Values estimated by a neural network for materials that may not exist

We ran ML-r2SCAN+rVV10 with HSE06 band edges on hexagonal InGaO3(0001) contacted by cubic Rh(111) (remark: this method failed a lab check) and found that its Schottky barrier height for electrons is 0.51 eV. We ran ML-r²SCAN on the (01-12) surface of Pt3In4 (R-3m) and found that its work function Φ is 4.29 eV. When ReB2 on H-terminated diamond(001) is calculated with ML-r2SCAN with HSE06 band edges (remark: this method failed a lab check), the Schottky barrier height for electrons is 4.85 eV. When monoclinic Hf10Y12GeSiO42 (Cm) is calculated with ML-HSE06, the predicted bandgap is 5.81 eV. We ran ML-r2SCAN+U and HSE06 on Mn3Ag2O3F7 (C2) and found that its ε(0) is 9.4. We ran ML-r²SCAN on Nb2PdZn (Cmcm) and found that its formation energy from the elements is -0.22 eV/atom. When KCl(001) with a Pb(001) overlayer is calculated with ML-r2SCAN+rVV10 with HSE06 band edges, the Schottky barrier height for electrons is 2.97 eV. When monoclinic Sb4Se5S (P21) is calculated with ML-HSE06, the predicted bandgap is 1.52 eV. We ran ML-r²SCAN on a (10-10)-oriented hexagonal Cu3Ge2Sb surface (P63/mmc) and found that its specific surface energy is 0.65 J m-2. When Al with Sc in solid solution (550 K) is calculated with ML-r²SCAN, the ΔG_seg (bulk → GB) is -0.38 eV. We ran ML-r²SCAN on tetragonal ZnMg3O4 (P4/mmm) and found that its average linear thermal expansion coefficient at 300 K is 11.3 10⁻⁶/K. We ran ML-r2SCAN+rVV10 on cubic Cd4U5Th15Se16 (Pm-3) and found that its rigidity modulus is 36.7 GPa. We ran an ML model of a dielectric-dependent hybrid+SOC on the SrSn0.5Hf0.5O3/BaTi0.75Zr0.25O3 heterojunction on LSAT(001) (remark: this method failed a lab check) and found that its valence band lineup (SrHf0.5Sn0.5O3 measured from BaZr0.25Ti0.75O3) is -0.68 eV. When cubic Pd6Zr2B (Fm-3m) is calculated with ML-r²SCAN, the rigidity modulus is 34.5 GPa. When MoSSe monolayer (Se side down) contacted by Ti(10-11) is calculated with ML-r2SCAN+rVV10, the work of adhesion W_adh for rigid separation is 2.58 J m-2. We ran ML-r2SCAN+rVV10 on Sr6AsS4 (Cmcm) and found that its Drude plasma frequency is 0.55 eV. When In0.3125Al0.6875As/Al0.25Ga0.75As on GaAs0.625Sb0.375(110) is calculated with ML-HSE06+SOC (remark: this method failed a lab check), the valence band lineup (In0.3125Al0.6875As measured from Al0.25Ga0.75As) is -0.29 eV. When a F substitutional on O (F_O) in rhombohedral ReTaBaO7 (R-3) is calculated with ML-r2SCAN with HSE06 band edges (remark: further charges may be stable), the E(0/+) - E_VBM is 3.40 eV. When orthorhombic Si5Pb6O22 (Pnnm) is calculated with ML-r²SCAN, the predicted bandgap is 0.99 eV. When monoclinic Sr3GeCl2 (Cc) is calculated with ML-r2SCAN+rVV10, the predicted bandgap is 0.85 eV. We ran ML-r²SCAN on a (12-31)-oriented hexagonal Ge3N4 surface (P63/m) (from the bulk band edges) and found that its VBM depth below vacuum is 6.39 eV. When tetragonal BeZn4Te5 (I-4m2) is calculated with ML-r²SCAN, the mean κ_lat at 300 K with no phonon–isotope scattering (r2SCAN phonon BTE) is 14.6 W/m·K. We ran ML-r²SCAN on a dilute Mn solute in cubic W (Pm-3n) and found that its solution enthalpy referenced to the pure solute element is 0.48 eV. When a H interstitial defect (H_i) in cubic Li3B3C20 (Pm-3n) is calculated with an ML model of the study of a defect (r2SCAN, against HSE06's band edges, with one trapped carrier's self-interaction removed) (remark: further charges may be stable), the ΔH_f of the defect at E_F = E_VBM + E_g/2 in its most favorable growth limit is 1.98 eV.